Approximate values from a learned model

We ran ML-r2SCAN on OsLi₆RbO₆ (space group R3̄m, #166) and found that its vibrational free energy (600 K) is -23 meV/atom.
We ran ML-r2SCAN on RaCe2MnS5 (space group I4/mcm) and found that its vibrational free energy (600 K) is -170 meV/atom.
When BeSbSe (space group P2₁/c, #14) is calculated with ML-r2SCAN, the vibrational free energy (600 K) is -126 meV/atom.
We ran ML-r2SCAN+U+rVV10 on Mo₂S₅ (molybdenum(V) sulfide) (space group Pmmn, #59) and found that its vibrational free energy (600 K) is -84 meV/atom.